Mo(110) on LaPO4(001) (monazite structure) / ML-r2SCAN+rVV10 with HSE06 band edges / electron barrier 2.8 eV
Ba₂CrMo₄Ga₃ (P4̄m2, no. 115), Ga–Mo antisite pair, charge: 0 / ML-r²SCAN / energy to exchange two nearby atoms 1.1 eV
Nd₂Co(SO₄)₂(SeO₃)₂ (P1̄, no. 2) / ML-r2SCAN+U (remark: without LO-TO splitting) / top optical phonon 1184 cm-1
amorphous Mo64Zn30Lu6 oxide / ML-r2SCAN with HSE06's shift (remark: a learned potential made the glass; this method failed a lab check) / predicted Tauc gap 4.1 eV
melt-quenched amorphous Ti₀.₄₃Si₀.₃W₀.₂₇O₂.₂₇ / ML-r2SCAN with HSE06's shift (remark: a learned potential made the glass; this method failed a lab check) / predicted Tauc gap 4.2 eV
Ti₃Sb/AlGaN₂(0001) / ML-r2SCAN with HSE06 band edges (remark: this method failed a lab check) / electron barrier 0.9 eV
GaSb₀.₇₅As₀.₂₅/Ga₀.₈₁₂₅Al₀.₁₈₇₅Sb, coherently strained to (001)-oriented AlSb / ML-HSE06 with spin–orbit coupling (remark: this method failed a lab check) / electron barrier from the first layer into the second 0.4 eV
Hf2Sn3Sb6Te4 (P-3m1), (0001) surface / ML-r²SCAN / adsorption energy of H by r2SCAN 0.5 eV
Fe(110) on AlN(10−10) (wurtzite structure) / ML-r2SCAN+rVV10 with HSE06 band edges / electron barrier 2.9 eV
amorphous La73Y27 oxide / ML-r2SCAN+rVV10 (remark: a learned potential made the glass) / formation energy -3.7 eV/atom
C₁₇H₁₄O₄ (P1̄, no. 2) / ML-r²SCAN / shear modulus 5 GPa
SbOF₂ (P1̄, no. 2), (11̄0)-oriented surface / ML-r2SCAN+rVV10 / ionization energy 8.0 eV
Ca₅Fe₃O (I4/mcm, no. 140) / ML-r2SCAN+rVV10 / energy of formation -0.5 eV/atom
Li₅Zn₂N₃ (R3̄m, no. 166) / ML-r²SCAN / shear modulus 58 GPa
Tl₂HfS₃ (P2₁/m, no. 11) / ML-r2SCAN+rVV10 / mean lattice thermal conductivity with one isotope of each element at 300 K by the Boltzmann equation in r2SCAN 1.0 W/(m K)
LaLu₀.₂₅Al₀.₇₅O₃/Ag₀.₅K₀.₅NbO₃, coherently strained to (001)-oriented SrTiO₃ / an ML model of a dielectric-dependent hybrid with spin–orbit coupling (remark: this method failed a lab check) / electron barrier from the first layer into the second -3.3 eV
amorphous SiO₂–HfO₂ dielectric stack incorporating a layer of Lu–Gd–O with cation fractions of 75% Lu and 25% Gd / ML-r²SCAN (remark: a learned potential made the glass; this method failed a lab check; the HfO2 is largely crystalline) / threshold shift -0.29 V
Al₂SnTe (I4̄2d, no. 122), (110)-oriented surface / ML-r²SCAN / ionization energy 4.9 eV
CeHTe (P-6m2) / ML-HSE / predicted band gap 2.1 eV
Al0.625Ga0.375As/Al0.6875Ga0.3125As on Al0.8125Ga0.1875As(001) / ML-HSE06 with spin–orbit coupling (remark: this method failed a lab check) / hole barrier from the first layer into the second 0.0 eV
Ni₂Si₂SbP₃ (C2, no. 5) / ML-r²SCAN / static permittivity 24
melt-quenched amorphous Sb₂₅Si₃₀Te₄₅ / ML-r2SCAN+rVV10 (remark: a learned potential made the glass) / Young's modulus 25 GPa
KTP-type KGa(PO₄)F / ML-r²SCAN / predicted band gap 5.3 eV
Fe₆Ga₅ (P6₃/mmc, no. 194) / ML-r²SCAN / bulk modulus 131 GPa
Sr₂GeSe₄ (Pnma, no. 62) / ML-r²SCAN / mean lattice thermal conductivity with one isotope of each element at 300 K by the Boltzmann equation in r2SCAN 1.3 W/(m K)
Ta₂Se(001) [P4/nmm] on top of Bi(0001) [R3̄m] / ML-r2SCAN+rVV10 (remark: this method failed a lab check) / work of separation 0.4 J/m²
YAgP2S6 (P-31c) / ML-r2SCAN+rVV10 / energy of formation -0.8 eV/atom
BeAlZnHgTe₄ (P2, no. 3), (001)-oriented surface / ML-r2SCAN+D4 / ionization energy 5.3 eV
Co(0001)/monolayer phosphorene / ML-r2SCAN+rVV10 / unrelaxed work of separation 3.3 J/m²
V₂AlC(0001) [P6₃/mmc]/Ag₂GeO₃(001) [P2₁2₁2₁] interface / ML-r2SCAN+rVV10 with HSE06 band edges (remark: this method failed a lab check) / electron barrier 0.0 eV
K₃SbSeS₃ (R3c, no. 161), temperature: 300 K / ML-r2SCAN+rVV10 / isotopically pure lattice thermal conductivity 0.4 W/(m K)
amorphous Sr48Si43Al9 oxide / ML-r²SCAN (remark: a learned potential made the glass) / formation energy -3.2 eV/atom